Within ML-r²SCAN+rVV10, La1 Se1 Sn1 Y1 in R3m is found to have a bulk elastic modulus of 61 GPa.
amorphous aluminum germanium oxynitride (Ge/(Al+Ge) = 0.39, N/(N+O) = 0.21) was studied in ML-r²SCAN (remark: a learned potential made the glass), where its predicted electronic gap counting tail states equals 3.02 eV.
Within ML-r²SCAN, C2 Sb1 Ti3 in P6_3/mmc is found to have a ρ(300 K) of 21.7 μΩ cm.
InGaB18N2 in Cm was studied in ML-HSE, where its optical permittivity ε_opt equals 7.94.
As2 Ir2 Sc1 Ta1 in Pmn2_1 was studied in ML-r²SCAN (remark: without LO-TO splitting), where its highest optical phonon frequency at Γ equals 281 cm^-1.
Within ML-r²SCANh, As8 Cd3 Li12 Sn1 Sr1 in R-3m is found to have a predicted bandgap energy of 0.79 eV.
Ag2 K2 Pu1 S4 in C2/m was studied in ML-r²SCAN, where its εs equals 13.3.
Within ML-r²SCAN, Ga2 O5 Zr1 in Cmcm (remark: without LO-TO splitting) is found to have a highest optical phonon frequency at Γ of 805 cm^-1.